# Machine-learning estimates (not first-principles results)

YTi4Ir5 in #123, (212) surface plane by ML-r²SCAN+rVV10 => electron work function 3.9 eV
C4H12N6FeS2 in #14 by ML-r²SCAN+rVV10 => ΔH_f -0.1 eV atom⁻¹
TiCr2F6 in #15, (010) surface plane, from the bulk band edges by ML-r²SCAN+U => E_vac − E_VBM 4.6 eV
monolayer arsenene on Zn(0001) by ML-r²SCAN+rVV10 with HSE06 band edges (remark: this method failed a lab check) => Schottky barrier height for electrons 0.6 eV
FrNa9S11 in #174 by ML-r²SCAN+rVV10 => electron band mass 0.6 m0
KTlGa2O8 in P-3m1 by ML-hybrid DFT (HSE06) => predicted band gap E_g 2.8 eV
Ge3Te4 in #166, (10-17) surface plane by ML-r²SCAN+D4 => electron work function 4.8 eV
non-crystalline Al2O3-La2O3-SiO2 (molar ratio 38.3:35.7:26.1) by ML-DFT (r2SCAN) (remark: a learned potential made the glass) => predicted band gap including tail states 4.3 eV
non-crystalline SiO2-MgO-Y2O3 (molar ratio 72.3:23:4.7) by ML-DFT (r2SCAN) (remark: a learned potential made the glass) => formation energy -3.0 eV atom⁻¹
PuMg3As3 in R-3 by ML-DFT (r2SCAN) => ΔH_f -1.0 eV atom⁻¹
Cd2Os2O7 (cadmium osmate) in #227 by ML-DFT (r2SCAN) (remark: without LO-TO splitting) => maximum zone-center phonon frequency (no LO-TO splitting) 806 cm-1
Zn3Ni(OH)6Br2 in #166 by ML-hybrid DFT (HSE06) => high-frequency dielectric constant ε_∞ 3.0
BaGe/In2AsP(110) metal-semiconductor junction by ML-r²SCAN with HSE06 band edges (remark: this method failed a lab check) => Schottky barrier height for electrons -0.2 eV
Ce3Zn2 in #123 by ML-DFT (r2SCAN) => unscreened plasma frequency 2.5 eV
Y2Mn2Ir3Pd3Au12 in #194 by ML-DFT (r2SCAN) => bulk resistivity at room temperature 28 μΩ-cm
Zn2OSe in R3m, (01-18) surface by ML-r²SCAN+rVV10 => surface energy per unit area 0.6 J m-2
Td-MoTe2–1L-WSi2N4 interface by ML-r²SCAN+rVV10 with HSE06 band edges (remark: this method failed a lab check) => Schottky barrier height for electrons 1.7 eV
Al(Ir) alloy at 400 K by ML-DFT (r2SCAN) => grain-boundary segregation free energy ΔG_seg -0.6 eV
a-Fe41B32Ni27 by ML-DFT (r2SCAN) (remark: a learned potential made the glass) => density 7.4 g/cm^3
non-crystalline Al2O3-Ta2O5-GeO2-La2O3 (molar ratio 41.2:16:31.9:10.9) by an ML model of a learned potential => density 4.7 g/cm^3
CdSb4O9 in #13 by ML-hybrid DFT (HSE06) => predicted band gap E_g 3.4 eV
amorphous Te53Ca33Ti14 oxide by ML-r²SCAN with HSE06's shift (remark: a learned potential made the glass; this method failed a lab check) => predicted Tauc gap 3.8 eV
VBr2 homobilayer by ML-r²SCAN+rVV10 (remark: this method failed a lab check) => work of adhesion 0.21 J m-2
Ba2Pd3PbSi4 in #115 by ML-DFT (r2SCAN) => compression modulus 80 GPa
Pd5B2/BeTe(001) metal-semiconductor junction by ML-DFT (r2SCAN) => areal energy density of the interface 0.8 J m-2
Cs3K3Na2Ge8O12 in P21 by ML-DFT (r2SCAN) => directionally averaged lattice thermal conductivity κ_l at 300 K for a monoisotopic composition (Peierls–Boltzmann equation, r2SCAN) 0.7 W/(m·K)
Ni3Zn3Ga in #166 by ML-DFT (r2SCAN) => predicted band gap E_g 0.0 eV
Cu3U2O9 in #11 by ML-hybrid DFT (HSE06) => ε_s 11
non-crystalline HfO2-MgO-La2O3 (molar ratio 77.5:17.8:4.7) by ML-r²SCAN+rVV10 (remark: a learned potential made the glass) => formation energy -3.6 eV atom⁻¹
Au3Ta in contact with amorphous ZrO2 by ML-DFT (r2SCAN) (remark: a learned potential made the glass) => unrelaxed W_sep 1.0 J m-2
Au4In3 in #1 by ML-DFT (r2SCAN) => bulk resistivity at room temperature 21 μΩ-cm
non-crystalline Nb2O5-TiO2-Ta2O5 (molar ratio 37.5:52.9:9.6) by ML-DFT (r2SCAN) (remark: a learned potential made the glass) => ε_s 26